Compound; Space group; Case; Method; E_surf [J m⁻²]
CaAl2SnP4; I-4, tetragonal; (102) slab; ML-r2SCAN meta-GGA; 0.71